Estimated by a model fitted to DFT

LaYO3(110) [Pnma] deposited on SiC(111)A [F-43m]; estimated r2SCAN+rVV10; W_sep 2.98 J m-2
HfSi(110) [Pnma] deposited on CoS2(100) [Pa-3]; estimated r2SCAN+rVV10; W_sep 2.15 J m-2
P6222 TaGe2(10-10) on R3m BaTiO3(11-20); estimated r2SCAN+rVV10 (remark: this method failed a lab check: work of separation); W_sep 1.68 J m-2
Zn(0001) on CeO2(110) (fluorite structure); estimated r2SCAN+rVV10 (remark: this method failed a lab check: a work of adhesion's change between two substrates); W_sep 1.31 J m-2
HfIr3(111) [Pm-3m] deposited on IrGe4(0001) [P3_121]; estimated r2SCAN+rVV10; W_sep 3.61 J m-2
InGaAs2(112) [P-4m2] [zincblende (110)] deposited on BaTiO3(110) [P4mm]; estimated r2SCAN+rVV10; W_sep 1.15 J m-2
Nb5Ge3(211) [I4/mcm] deposited on CaAg(010) [Cmcm]; estimated r2SCAN+rVV10; W_sep 1.84 J m-2
MnPt(101) [P4/mmm] deposited on Re(0001) [P6_3/mmc]; estimated r2SCAN+rVV10; W_sep 4.64 J m-2
I-42m Zr3GeO8(103) on I4/mmm Ba4Sb2O(101); estimated r2SCAN+rVV10; W_sep 1.87 J m-2
MoN(10-10) [P6_3mc] deposited on CsCl(100) [Pm-3m]; estimated r2SCAN+rVV10 (remark: this method failed a lab check: work of separation); W_sep 1.05 J m-2
Sn(110) [I4_1/amd] deposited on ScVO4(100) [I4_1/amd]; estimated r2SCAN+rVV10 (remark: this method failed a lab check: work of separation); W_sep 0.52 J m-2
YPt3(111) [Pm-3m] deposited on LaB6(111) [Pm-3m]; estimated r2SCAN+rVV10; W_sep 3.91 J m-2
TiS3(001) [P2_1/m] deposited on SnO2(101) [P4_2/mnm]; estimated r2SCAN+rVV10; W_sep 0.36 J m-2
NdCd(110) [Pm-3m] deposited on Pt3Si(10-1) [C2/m]; estimated r2SCAN+rVV10; W_sep 3.39 J m-2
Imm2 Cu2GeTe3(121) on Pnma ZrGe(010); estimated r2SCAN+rVV10; W_sep 1.53 J m-2
Y2BiO2(001) [I4/mmm] deposited on Pt(100) [Fm-3m]; estimated r2SCAN+rVV10; W_sep 4.03 J m-2